These calculated values have been blurred a little, so none is exact

At the approximate HSE06 level, La at a site normally held by Zr adjacent to substitutional N on the O site in monoclinic ZrO2 shows a ε(0/-2) referenced to the valence band edge of 1.75 eV. At the approximate HSE06 level, a Ga atom occupying a Si site beside C replacing a Si atom in α-quartz SiO2 shows a thermodynamic 0/-1 level above the valence band of 2.73 eV. According to approximate HSE06, a single Si atom replacing Al adjacent to the Ge-on-Al substitution in α-Al2O3 (R-3c) has a position of the 0/-2 level above the VBM of 7.1 eV. At the approximate HSE06 level, substitutional W on the Hf sublattice in polar orthorhombic HfO2 shows a -1/-3 level, VBM-referenced of 5.37 eV.